At the ML-r2SCAN+rVV10 level, ScIn2P4 in P21/m shows an electronic density of states N(EF) with SO coupling of 0.16 per eV per atom.